Estimated by a model fitted to DFT

According to surrogate HSE06, a nearest-neighbor pair of Ti in place of one In atom and an Ag_In substitution in bixbyite In2O3 has a pair binding energy at total charge +2 of -0.04 eV. At the ML-HSE06 level, the nearest-neighbour configuration of Ca at a site normally held by Ga and interstitial Mn in zinc-blende GaP [F-43m] shows a binding energy (attraction positive) for Ca_Ga(-1) + Mn_i(+1) → Ca_Ga–Mn_i(0) of 0.7 eV. According to surrogate HSE06, an extra, interstitial hafnium atom paired with an oxygen atom at an interstitial site in monoclinic HfO2 has a binding energy of the complex formed via Hf_i(+1) + O_i(-2) → Hf_i–O_i(-1) of 1.05 eV. At the ML-predicted HSE06 level, a complex of Cd substituting for Si and an O_i interstitial in alpha-quartz SiO2 [P3221] shows an energy gain upon Cd_Si(+1) + O_i(+1) → Cd_Si–O_i(+2) of 1.74 eV. At the surrogate HSE06 level, the Sc_Zr-V_Zr pair in monoclinic ZrO2 shows a binding energy, neutral complex from neutral partners of -0.2 eV. According to ML-estimated hybrid DFT (HSE06), a vanadium interstitial adjacent to a C interstitial in elemental silicon (Si) has an E_bind (positive = bound) for C_i⁻¹ + vanadium_i⁰ → (C_i–vanadium_i)⁻¹ of 2.24 eV. At the estimated HSE06 level, an Al atom occupying a Si site paired with a vacancy on the Ge site in SiGe, ordered as zinc blende (the real alloy is random) shows a complex binding energy for total charge -1 of 0.81 eV. At the ML-predicted HSE06 level, a nearest-neighbor pair of Fe substituting for Al and Be substituting for Al in α-Al2O3 [R-3c] shows a complex binding energy, Be_Al(+1) + Fe_Al(+1) → Be_Al–Fe_Al(+2) of 0.25 eV. At the ML-HSE06 level, Si on the Hf sublattice with the Na_Zr substitutional defect as its nearest neighbour in HfZrO4 [Pc] (an ordered alloy) shows a reaction energy gain for Na_Zr(-3) + Si_Hf(0) → Na_Zr–Si_Hf(-3) of 0.81 eV. At the surrogate HSE06 level, an extra Cu atom between lattice sites next to the B_Zn substitutional defect in wurtzite ZnO [P63mc] shows an equilibrium binding energy at mid-gap of 0 eV. According to ML-estimated HSE06, the Be_Ga-Ti_In pair in CuAu-I ordered InGaAs2 [P-4m2] (an ordered alloy) has an association energy for Be_Ga(-1) + Ti_In(+1) → Be_Ga–Ti_In(0) of 0.23 eV. According to ML-estimated HSE06, substitutional W on the Si site directly beside substitutional B on the C site in 4H-SiC has a Fermi-level-dependent binding energy at mid-gap of 1.54 eV.